SrIrO3 (2 0 1) in Pnma, no. 62
functional: ML-r²SCAN
adsorption energy of H by r2SCAN: -1.25 eV

BaCu4O5 (1 0 0) in P4/m, no. 83
functional: ML-r²SCAN
adsorption energy of O by r2SCAN: 2.24 eV